Crystal & Space group & Theory & Remark & Highest optical phonon frequency at Γ [cm⁻¹] \\
\hline
BaNi2O4 & I41/a & ML-PBEsol+U & without LO-TO splitting & 651 \\
magnesium zinc copper oxide (MgZn₂Cu₆O₁₂) & I4₁/a & ML-DFT-r2SCAN & without LO-TO splitting & 697 \\
LiNbSeS & Pnma & ML-r2SCAN+rVV10 & without LO-TO splitting & 439 \\
ScZn₅Se₃NO₁₄ & Cmc2₁ & ML-r2SCANh & without LO-TO splitting & 1035 \\